Rough figures, taken from calculations and perturbed at random.

The value we adopt for the approximate r²SCAN+rVV10 with HSE06 band edges E$_{v}$(CdZnTe$_{2}$) - E$_{v}$(AlAs) of P-4m2 CdZnTe2(100) [zincblende (110)] on F-43m AlAs(110) is 0.42 eV.
Turning to copper-vacancy-assisted migration of copper-site magnesium in fcc copper, the approximate r²SCAN binding energy between a solute atom and a vacancy (positive if favourable) amounts to about 0.15 eV.
The table lists the approximate HSE E$_{v}$(Si$_{0.5}$Ge$_{0.5}$) - E$_{v}$(Si) for the interface of Si0.5Ge0.5 on Si(001) (remark: the alloy is an ordered stand-in) as 0.4 eV.
Turning to a pair made of nitrogen substituting for oxygen and an oxygen-site vacancy ($\mathrm{N_{O}}$–$\mathrm{V_{O}}$) in alpha-quartz germanium dioxide (remark: N_O–v_O(+1) has rearranged away from the named sites; N_O–v_O(0) has rearranged away from the named sites), the approximate r²SCAN donor level (+/0) above E$_{v}$ amounts to about 2.39 eV.
For Mo0.5W0.5Te2 on ZrS2 (remark: unreliable, as it has next to no gap), we find the approximate r²SCAN+rVV10 with HSE06 band edges E$_{c}$(Mo$_{0.5}$W$_{0.5}$Te$_{2}$) - E$_{c}$(ZrS$_{2}$) to be 1.10 eV.
Result for a pair made of nitrogen substituting for oxygen and scandium substituting for hafnium ($\mathrm{N_{O}}$–$\mathrm{Sc_{Hf}}$) in ordered Hf$_{0.5}$Zr$_{0.5}$O$_{2}$ (#7, ordered alloy), approximate r²SCAN level, metastable double acceptor level (-/2-) above E$_{v}$: about 1.33 eV.
The approximate r²SCAN value of the transition level (-/3-) above E$_{v}$ for a pair made of germanium substituting for aluminum and lanthanum substituting for aluminum ($\mathrm{Ge_{Al}}$–$\mathrm{La_{Al}}$) in alpha-alumina (remark: some electrons of Ge_Al–La_Al(-3) may be the host's own) is about 6.7 eV.
Using approximate r²SCAN (VASP, relaxed, spin orbit: False), we find that the electron barrier height shift for substitutional In on Si site 4 (1 Ti and 4 Si neighbors) in layer 3 of the a-Ti$_{0.50}$Si$_{0.50}$/Si interface (sample 5) is 0.13 eV.
Modelling C on Ga's site next to interstitial F in wurtzite GaN (P63mc) (remark: C_Ga–F_i(+2) can rearrange into a lower defect; C_Ga–F_i can rearrange into a lower defect; F_i can rearrange into a lower defect) with approximate HSE, one finds that the complex binding energy for $\mathrm{C_{Ga}}^{+}$ + $\mathrm{F_{i}}^{+}$ -> ($\mathrm{C_{Ga}}$–$\mathrm{F_{i}}$)$^{2+}$ (isolated defects minus complex) is 1.56 eV.
In approximate HSE, the acceptor level (0/-) above E$_{v}$ associated with P on Si's site next to a vacancy of O in ZrSiO4 (I41/amd) is about 5.32 eV.
If approximate r²SCAN is used for Mg migration by the interstitial mechanism in SiO2 (P3221, α-quartz, charge +2), the resulting upper limit of the migration energy for three-dimensional diffusion is 1.61 eV.
Result for Al substituting for Ge or Si at the Ge/Si(001) heterointerface (areal density 1.69 × 10¹⁴ cm⁻²), approximate r²SCAN level, segregation energy from bulk Ge: 0.14 eV.
Evaluating the segregation energy per point defect for the vacancy-containing Σ3(111) Mo grain boundary (small-volume atomic site vacant) with approximate r²SCAN (VASP, on a learned potential's structure, cutoff ev: 450, mesh ang: 32, semicore: True) gives -3.18 eV.
